# Machine-learning estimates (not simulated directly)

We ran ML-RPBE on the (10-10) surface of Ti5BSb3 [P63/mcm] and found that its S adsorption energy (RPBE) is -2.57 eV.

When orthorhombic BeMoSi [Fdd2, No. 43] is calculated with ML-r²SCAN, the compression modulus is 201 GPa.

When the (-111) surface of Ti4Zn5C3N10 [P1] is calculated with ML-r²SCAN, the electron work function is 3.75 eV.

When the Ir (100)/WS2 monolayer contact is calculated with ML-r2SCAN+rVV10 with HSE06 band edges (remark: this method failed a lab check), the barrier height ΦBn is 0.94 eV.

When the BaxSr1−xTiO3 (x = 0.5)–SrSnO3 heterointerface on KTa0.25Nb0.75O3(001) is calculated with an ML model of a dielectric-dependent hybrid + spin-orbit coupling (remark: this method failed a lab check), the CBM of SrSnO3 relative to Ba0.5Sr0.5TiO3 is 0.27 eV.

We ran ML-r²SCAN on the (100) surface of cubic Mo3As [Pm-3n, No. 223] and found that its electron work function is 4.22 eV.

We ran ML-r2SCAN+rVV10 with HSE06 band edges on the MgGeP2 (001)/PbZrO3 (100) heterojunction, fit 3 and found that its VBM of MgGeP2 relative to PbZrO3 is 0.71 eV.

When P vacancy in BeSiP2 [I-42d] is calculated with ML-DD-RSH-CAM (remark: further charges may be stable), the trap level Et − Ev (+/0) is 1.12 eV.

When the (01-12) surface of rhombohedral Ti2Se3 [R-3, No. 148] is calculated with ML-r2SCAN+rVV10, the surface energy per unit area is 0.76 J/m2.

We ran ML-r²SCAN on Ga and Nb on each other's sites in GaNbO4 [P-1] (charge: 0) and found that its antisite pair formation energy (nearby sites) is 1.20 eV.

When Sr3CaTl8Po8 [R-3m] is calculated with ML-r²SCAN, the optical dielectric constant is 11.7.

We ran ML-r²SCAN on monoclinic Sb2O9W2 [P2_1/c, No. 14] and found that its enthalpy of formation is -1.93 eV/atom.

When the Al (001)–orthorhombic perovskite-type LaGaO3 (010) interface is calculated with ML-r2SCAN+rVV10 with HSE06 band edges, the barrier height ΦBn is 1.82 eV.

We ran ML-r²SCAN on S and Cr on each other's sites in Cr3S [I-42m] (charge: 0) and found that its antisite pair formation energy (nearby sites) is 2.51 eV.

When the Ru (0001)/MoSSe monolayer (S side down) contact is calculated with ML-r2SCAN+rVV10 with HSE06 band edges (remark: this method failed a lab check), the barrier height ΦBn is 0.64 eV.

We ran ML-r2SCAN+rVV10 with HSE06 band edges on Tl (0001) deposited on LiO (0001) (remark: this method failed a lab check) and found that its barrier height ΦBn is 2.82 eV.

We ran ML-r2SCAN+rVV10 with HSE06 band edges on TiN (100) deposited on tetragonal ZrO2 (101) (remark: this method failed a lab check) and found that its barrier height ΦBn is 1.12 eV.

When orthorhombic Al2CTe [Pna2_1, No. 33] is calculated with ML-r²SCAN (remark: without LO-TO splitting), the highest optical phonon frequency at Γ is 735 1/cm.

We ran ML-r2SCAN+rVV10 on the Pb (111)–α-MoB-type MoB (112) interface (remark: this method failed a lab check) and found that its work of separation is 1.68 J/m2.

We ran ML-r2SCAN+rVV10 on tetragonal Zn3Mn2Sb4 [P-4m2, No. 115] and found that its predicted band gap is 0.00 eV.

We ran ML-HSE06 + spin-orbit coupling on the InxGa1−xAs (x = 0.625)–ZnSe heterointerface on GaAs(001) (remark: this method failed a lab check) and found that its VBM of In0.625Ga0.375As relative to ZnSe is 1.12 eV.

When the InP–Al0.6875Ga0.3125As0.125P0.875 heterointerface on InP(001) is calculated with ML-HSE06 + spin-orbit coupling (remark: this method failed a lab check), the VBM of InP relative to Al0.6875Ga0.3125As0.125P0.875 is -0.08 eV.

When tetragonal Cu17Rb3Te2Se2O9 [P4/mmm, No. 123] is calculated with ML-r²SCAN, the ωp is 1.32 eV.

When the HfO2–In3Hf interface, interfacial oxygen 7 nm⁻² is calculated with ML-r²SCAN (remark: a learned potential made the glass), the unrelaxed work of separation is 3.37 J/m2.

When P4/mmm CoPt(001) on Pm-3m KZnF3(100) is calculated with ML-r2SCAN+rVV10 with HSE06 band edges (remark: this method failed a lab check), the barrier height ΦBn is 2.58 eV.

When Sb(0001) on ZnAl2O4(001) (spinel structure) is calculated with ML-r2SCAN+rVV10 with HSE06 band edges, the barrier height ΦBn is 2.97 eV.

We ran ML-r²SCAN on the (001) surface of orthorhombic NiMnBa4P2O11 [Pbcn, No. 60] (from the bulk band edges) and found that its IP is 3.58 eV.

We ran ML-r2SCAN+U on tetragonal MnMg2O4 [P4_122, No. 91] (remark: without LO-TO splitting) and found that its highest optical phonon frequency at Γ is 705 1/cm.

When orthorhombic Er2Rb3Cl9 [F222, No. 22] is calculated with ML-r2SCAN+rVV10, the electron effective mass is 1.84 m0.

We ran ML-r²SCAN on the (010) surface of orthorhombic Al2PdSr [Cmcm, No. 63] and found that its surface energy per unit area is 0.82 J/m2.

We ran ML-r2SCANh on trigonal Nb2Sr4O9 [P-3c1, No. 165] and found that its enthalpy of formation is -3.14 eV/atom.

We ran ML-r2SCAN+rVV10 on orthorhombic In16Ge8Se5S35 [Ibca, No. 73] and found that its predicted band gap is 1.14 eV.